Output of a DFT surrogate for known or invented materials (not simulated directly)

We ran ML-DFT (r2SCAN) on a neutral W-site vacancy (VW) in WTaCN [P-6] (W-rich conditions) and found that its formation enthalpy is 3.88 eV.

When a neutral Ag-site vacancy (VAg) in HgAgBa4PSb [P4/mmm] (Ag-rich conditions) is calculated with ML-DFT (r2SCAN), the formation enthalpy is 0.13 eV.

When a neutral Sb vacancy in InSbTe2 [P4/mmm] (Sb-rich) is calculated with ML-r2SCAN+rVV10, the formation enthalpy is -0.43 eV.

We ran ML-DFT (r2SCAN) on a neutral Ag-site vacancy (VAg) in AgRuSc2N [P4/mmm] (Ag-rich conditions) and found that its formation enthalpy is 1.15 eV.

When a neutral O-site vacancy (VO) in TaBiCa2O6 [P21/c] (O-rich conditions) is calculated with ML-DFT (r2SCAN), the formation enthalpy is 4.78 eV.

When a neutral Ag-site vacancy (VAg) in GaZn5Ag4 [P4/mmm] (Ag-rich conditions) is calculated with ML-DFT (r2SCAN), the formation enthalpy is 0.24 eV.

When a neutral Rh-site vacancy (VRh) in URh2Tl2S6 [C2/m] (Rh-rich conditions) is calculated with ML-r2SCAN+rVV10, the formation enthalpy is 2.10 eV.

We ran ML-DFT (r2SCAN) on a neutral Al vacancy in MnAlPt4 [P6/mmm] (Al-rich) and found that its formation enthalpy is 3.07 eV.

We ran ML-DFT (r2SCAN) on a neutral F-site vacancy (VF) in AlZnF6 [R-3] (F-rich conditions) and found that its formation enthalpy is 1.72 eV.

When a neutral Ni-site vacancy (VNi) in Ni14Cu19Lu15 [R3m] (Ni-rich conditions) is calculated with ML-DFT (r2SCAN), the formation enthalpy is 0.48 eV.

When a neutral Ba-site vacancy (VBa) in SnBa3Rb4H10 [C2/c] (Ba-rich conditions) is calculated with ML-DFT (r2SCAN), the formation enthalpy is 2.42 eV.

We ran ML-DFT (r2SCAN) on a neutral O-site vacancy (VO) in ZrCuY2O6 [I4/m] (O-rich conditions) and found that its formation enthalpy is 3.42 eV.

We ran ML-DFT (r2SCAN) on a neutral O-site vacancy (VO) in AgPO3 [C2/c] (O-rich conditions) and found that its formation enthalpy is 3.43 eV.

When a neutral Ge-site vacancy (VGe) in Ti4Si3Ge2Se5 [Pm] (Ge-rich conditions) is calculated with ML-r2SCAN+rVV10, the formation enthalpy is 1.27 eV.

We ran ML-DFT (r2SCAN) on a neutral Pd-site vacancy (VPd) in Ir3Pd [P63/mmc] (Pd-rich conditions) and found that its formation enthalpy is 1.06 eV.

When a neutral Sr vacancy in SrV2O5 [P212121] (Sr-rich) is calculated with ML-r2SCAN+U, the formation enthalpy is 6.63 eV.

When a neutral S-site vacancy (VS) in ScSbS3 [P21/m] (S-rich conditions) is calculated with ML-r2SCAN+rVV10, the formation enthalpy is 2.08 eV.

When a neutral Pa-site vacancy (VPa) in PaAs2 [P4/nmm] (Pa-rich conditions) is calculated with ML-DFT (r2SCAN), the formation enthalpy is 4.65 eV.

When a neutral S vacancy in AgMnZrS4 [Imma] (S-rich) is calculated with ML-DFT (r2SCAN), the formation enthalpy is 1.39 eV.

When a neutral Ti-site vacancy (VTi) in IrCr2Ti8 [C2/m] (Ti-rich conditions) is calculated with ML-DFT (r2SCAN), the formation enthalpy is 1.79 eV.

We ran ML-DFT (r2SCAN) on a neutral Sr-site vacancy (VSr) in Al3Au2Sr [C2/m] (Sr-rich conditions) and found that its formation enthalpy is 3.04 eV.

When a neutral Sc-site vacancy (VSc) in Sc4HfC4 [P63mc] (Sc-rich conditions) is calculated with ML-DFT (r2SCAN), the formation enthalpy is 5.21 eV.

We ran ML-DFT (r2SCAN) on a neutral Rh-site vacancy (VRh) in Rh9FeZr2 [P4/mmm] (Rh-rich conditions) and found that its formation enthalpy is 2.08 eV.

When a neutral Zn vacancy in Sr4ZnGa3 [Pmm2] (Zn-rich) is calculated with ML-DFT (r2SCAN), the formation enthalpy is 0.80 eV.